Output of a DFT surrogate for materials that may not exist.

ML-r2SCAN run on Pt3Pd3Ir4CoTi (P4/mmm, tetragonal) finished: C66 = 137.4 GPa
ML-r²SCAN+rVV10 run on C12H8Br2N4Ni (Fdd2, orthorhombic) finished: volume per atom = 12.1 Å3/atom